crystal, space group, theory, static k value
Sr₆Y₂Fe₄O₁₅, #5, ML-r²SCAN, 21.9
SrCa2InN3, P4, ML-r²SCAN, 18.7